At the ML-r²SCAN level, InP(110) with a TiCu overlayer shows an energy per unit interface area of -0.67 J/m2. At the ML-r²SCAN level, InAs(100) with a ZrIr2 overlayer shows an energy per unit interface area of 0.78 J/m2.